Output of a DFT surrogate for known or invented materials (not first-principles results):

formula  theory  remark  electron barrier from the first layer into the second [eV]
In₀.₁₂₅Al₀.₆₈₇₅Ga₀.₁₈₇₅N/AlN heterojunction, (0001) orientation, at the in-plane lattice constant of Al₀.₆₂₅Ga₀.₃₇₅N  ML-HSE06 with spin–orbit coupling  this method failed a lab check  1.09
Al₀.₅₆₂₅Ga₀.₄₃₇₅As₀.₈₇₅Sb₀.₁₂₅/Al₀.₆₈₇₅Ga₀.₃₁₂₅As₀.₆₈₇₅Sb₀.₃₁₂₅ heterojunction, (001) orientation, at the in-plane lattice constant of In₀.₂₅Al₀.₇₅As  ML-HSE06 with spin–orbit coupling  this method failed a lab check  0.05
Ge/AlAs₁₋ₓPₓ (x = 0.1875) heterojunction, (001) orientation, at the in-plane lattice constant of AlAs₀.₄₃₇₅P₀.₅₆₂₅  ML-HSE06 with spin–orbit coupling  this method failed a lab check  -0.27
InAs0.3125Sb0.6875/Zn0.9375Cd0.0625Te on In0.5Al0.5As(001)  ML-HSE06 with spin–orbit coupling  this method failed a lab check  1.08
GaAs0.5P0.5/In0.5Ga0.5As on InAs(001)  ML-HSE06 with spin–orbit coupling  this method failed a lab check  -0.30
AlₓGa₁₋ₓN (x = 0.125)/CdₓZn₁₋ₓO (x = 0.125) heterojunction, (101̄0) orientation, at the in-plane lattice constant of GaN  ML-HSE06 with spin–orbit coupling  this method failed a lab check  -0.78
AlAs₁₋ₓSbₓ (x = 0.625)/In₀.₉₃₇₅Al₀.₀₆₂₅As₀.₈₇₅Sb₀.₁₂₅ heterojunction, (001) orientation, at the in-plane lattice constant of CdTe  ML-HSE06 with spin–orbit coupling  this method failed a lab check  -1.02
In₀.₆₂₅Ga₀.₃₇₅As₀.₆₈₇₅P₀.₃₁₂₅/Al₀.₅Ga₀.₅As₀.₄₃₇₅Sb₀.₅₆₂₅ heterojunction, (001) orientation, at the in-plane lattice constant of GaAs  ML-HSE06 with spin–orbit coupling  this method failed a lab check  0.57